| crystal | space group | method | highest plasma frequency ω$_p$ in any direction [eV] |
|---|---|---|---|
| Bi4 S7 Sb1 | Cm, #8 | ML-r2SCAN | 3.12 |
| SrMg3Zn2 | P6/mmm | ML-r2SCAN | 5.77 |
| Fe9 Ge1 S10 Sc3 Y23 | P4/mmm, #123 | ML-r2SCAN | 1.79 |
| Ag3 Ba2 Mg6 | P$\bar{6}$2m, #189 | ML-r2SCAN | 4.68 |
| Pt2AgAu | P4mm | ML-r2SCAN | 6.53 |
| Hf2 O1 | P$\bar{3}$1m, #162 | ML-r2SCAN | 3.47 |
| HfZr4N5 | I4/m | ML-r2SCAN | 8.53 |
| Al1 Ga1 La1 Pt2 | P4/nmm, #129 | ML-r2SCAN | 5.00 |
| Ag3 Au4 Mg2 Zn1 | C2/m, #12 | ML-r2SCAN | 7.89 |
| BaCaMg10 | Pmmm | ML-r2SCAN | 4.91 |
| Ba1 Co1 S3 U1 | Cmcm, #63 | ML-r2SCAN | 1.21 |
| Ga1 La3 Zn1 | Cmcm, #63 | ML-r2SCAN | 3.19 |
| SmIrSi | Pnma | ML-r2SCAN | 3.18 |
| Gd2Ag4Zn3In | P-4m2 | ML-r2SCAN | 5.18 |
| Ca1 Mg3 Pd4 | I4/mmm, #139 | ML-r2SCAN | 6.20 |
| Ir1 Ni5 | C2/m, #12 | ML-r2SCAN | 5.63 |
| Ba2 Pd1 Rh3 Sb4 | P$\bar{4}$m2, #115 | ML-r2SCAN | 4.48 |
| ScPd2Ga10 | Fmmm | ML-r2SCAN | 5.69 |
| C1 N2 V6 | C2/m, #12 | ML-r2SCAN | 4.14 |
| Al12 Fe1 Mg4 Ti7 Zn16 | P$\bar{4}$m2, #115 | ML-r2SCAN | 2.97 |
| Fe5 Nb6 Rh1 | Immm, #71 | ML-r2SCAN | 4.20 |
| In1 Ni2 Sn2 | Pmmn, #59 | ML-r2SCAN | 5.36 |
| In1 O1 Sn4 Y2 | P$\bar{6}$m2, #187 | ML-r2SCAN | 5.55 |
| In3 Sr1 | P6$_3$/mmc, #194 | ML-r2SCAN | 5.63 |
| As4 Ba3 Ge16 | I4/mmm, #139 | ML-r2SCAN | 2.95 |
| Ag3 Co3 Ni3 Si2 Y2 | R3m, #160 | ML-r2SCAN | 3.55 |
| Cu4Te2SeS | I-42m | ML-r2SCAN | 4.68 |
| Si1 Sr4 Zr3 | Pmm2, #25 | ML-r2SCAN | 2.22 |
| Ga9 Pt5 Rh1 | Pmm2, #25 | ML-r2SCAN | 6.04 |
| Co3 La4 O10 | Fmm2, #42 | ML-r²SCAN+U | 2.31 |
| MgZr2Co3 | P4/mmm | ML-r2SCAN | 3.87 |
| Ac3 Ge1 Re2 Te5 Tm1 | Imma, #74 | ML-r2SCAN | 2.21 |